Hg3BeS4 (I-42m) (temperature: 300) was studied in ML-r²SCAN, where its average LTC at 300 K excluding isotope scattering, from r2SCAN Boltzmann transport calculations equals 0.61 W/m·K. Within ML-r²SCAN, ZrP₂O₇ (C2/c) (at 300 K) is found to have a phonon thermal conductivity of the isotopically pure crystal of 5.0 W/m·K. Cs₂Ti₂Si₄O₁₃ (P3m1) (at 300 K) was studied in ML-r²SCAN, where its phonon thermal conductivity of the isotopically pure crystal equals 2.68 W/m·K. Ca3Se2O (Cc) was studied in ML-r2SCAN+rVV10, where its average LTC at 300 K excluding isotope scattering, from r2SCAN Boltzmann transport calculations equals 2.31 W/m·K.